Machine-learning estimates, not calculations

| Formula | Functional | Remark | Ideal work of separation [J/m2] |
|---|---|---|---|
| I4/m Hf5Te4(110) on P63/mcm Sc5Si3(10-10) | ML-r2SCAN+rVV10 | - | 1.7 |
| Ga(010) on V2C(110) (ζ-Fe2N structure) | ML-r2SCAN+rVV10 | this method has passed no lab check, and failed one on pairs that react | 3.3 |
| film of tetragonal MoO2(100) on GdScO3(110) | ML-r2SCAN+rVV10 | this method failed a lab check: work of separation | 1.5 |
| film of NbSe2(0001) on InSb(111)A | ML-r2SCAN+rVV10 | this method failed a lab check: work of separation | 0.5 |